Rough figures, taken from calculations and perturbed at random.

If approximate HSE06 is used for the Si0.5Ge0.5/Ge(001) heterojunction with an interfacial Ge or Si atom replaced by B (1.55×10¹⁴ cm⁻²) (remark: the alloy is an ordered stand-in), the resulting E(impurity at interface) − E(impurity in bulk Ge) is about 0.0 eV.
Approximate HSE06 predicts the (0/-1) CTL above the VBM for a C–C defect pair (C(Ga)–C(Ga)) in wurtzite GaN to be about 3.15 eV.
For migration of the Li interstitial in bulk 2H-WS2 (q = +1), the migration barrier within the (0 0 1) plane expected from approximate HSE06 is 0.4 eV.
Note on the interface of ZnSSe (Se content 68.75%) with AlAs0.6875P0.0625Sb0.25, strained to GaAs (110) (remark: this method failed a lab check: barrier for electrons): ΔE_c (AlAs0.6875P0.0625Sb0.25 relative to ZnS0.3125Se0.6875) with approximate HSE06 + SOC is about 0.1 eV.
Checked the approximate HSE06 + SOC ΔE_c (CdS0.375Te0.625 relative to Hg0.625Zn0.375Se0.0625Te0.9375) for the interface of Hg0.625Zn0.375Se0.0625Te0.9375 with CdSTe (Te content 62.5%), strained to CdS0.375Te0.625 (110) and got about 0.20 eV.
Density functional theory with approximate r2SCAN (VASP, unrelaxed, k points: 4, spin orbit: False) puts the segregation energy with respect to a bulk site for a-Ti0.50(Si,Ge)0.50/Si0.5Ge0.5 (contact sample 10, dopant: In on Ge, plane 5, site 3, NN: 2 Ge, 2 Si) at about -0.42 eV.
When Al on Y's site next to interstitial H in cubic Y2O3 (Ia-3) is treated with approximate r2SCAN, the metastable (0/-1) CTL above the VBM is about 1.9 eV.
With exchange and correlation described by approximate HSE06, the association energy ((B(Si)–Ni(i))^{0} formed from B(Si)^{-1} + Ni(i)^{0} + h⁺, isolated defects minus complex) for B on Si's site next to interstitial Ni in diamond cubic Si (Fd-3m) is about 0.2 eV.
Next is the interface of ZnMgTe (Zn content 93.75%) with AlAsSb (Sb content 81.25%), strained to AlAs0.1875Sb0.8125 (110), where approximate HSE06 + SOC puts the ΔE_v (Zn0.9375Mg0.0625Te relative to AlAs0.1875Sb0.8125) at about -0.27 eV.
Note that the approximate r2SCAN+rVV10 with HSE06 band edges ΔE_c (RbCaF3 relative to CuGaTe2) for RbCaF3(110) on a CuGaTe2(110) substrate is about 2.15 eV.
For strontium in molybdenum at 800 K, the approximate r2SCAN GB segregation free energy is about -2.2 eV.
We consider 1L-GaS/1L-HfSSe, for which the approximate r2SCAN+rVV10 with HSE06 band edges ΔE_c (GaS relative to HfSSe) is 0.80 eV.
